{"compound": "KRa2Cd2Sb3", "space_group": "Pnma", "method": "ML-r2SCAN+rVV10", "effective mass of electrons [m₀]": 0.230}
{"compound": "triclinic Ge4H10BaN8O6", "space_group": "P-1", "method": "ML-r2SCAN+rVV10", "effective mass of electrons [m₀]": 0.51}
{"compound": "triclinic V15AlCa16O48", "space_group": "P-1", "method": "ML-r2SCAN+U", "effective mass of electrons [m₀]": 1.52}
{"compound": "Y3BiO6", "space_group": "I41/acd", "method": "ML-r2SCAN+rVV10", "effective mass of electrons [m₀]": 1.07}
{"compound": "LaRhTiO6", "space_group": "C2", "method": "ML-r2SCAN", "effective mass of electrons [m₀]": 12.2}
{"compound": "orthorhombic CaSbO2Br", "space_group": "Cmcm", "method": "ML-r2SCAN", "effective mass of electrons [m₀]": 0.73}
{"compound": "orthorhombic YTaO8Te2", "space_group": "Cmce", "method": "ML-r2SCAN", "effective mass of electrons [m₀]": 1.55}
{"compound": "triclinic C12H20Cl2N2OPt", "space_group": "P-1", "method": "ML-r2SCAN+rVV10", "effective mass of electrons [m₀]": 7.0}
{"compound": "tetragonal NaBrF4", "space_group": "I4/mcm", "method": "ML-r2SCAN", "effective mass of electrons [m₀]": 1.19}
{"compound": "rhombohedral GaP2O8", "space_group": "R3", "method": "ML-r2SCAN+U", "effective mass of electrons [m₀]": 18.4}
{"compound": "orthorhombic CoMg2SbS4O2", "space_group": "Pnnm", "method": "ML-r2SCAN+U", "effective mass of electrons [m₀]": 1.45}
{"compound": "trigonal MnCe6Si2S14", "space_group": "P3", "method": "ML-r2SCAN+rVV10", "effective mass of electrons [m₀]": 13.1}
{"compound": "rhombohedral Ga2Cr2TaHfO10", "space_group": "R-3", "method": "ML-r2SCAN", "effective mass of electrons [m₀]": 2.66}
{"compound": "tetragonal RuNiNb2Sb2", "space_group": "I-42d", "method": "ML-r2SCAN", "effective mass of electrons [m₀]": 0.53}
{"compound": "La4Lu6O15", "space_group": "C2/c", "method": "ML-r2SCAN", "effective mass of electrons [m₀]": 0.94}
{"compound": "trigonal TlRbF4", "space_group": "P3_1", "method": "ML-r2SCAN", "effective mass of electrons [m₀]": 0.67}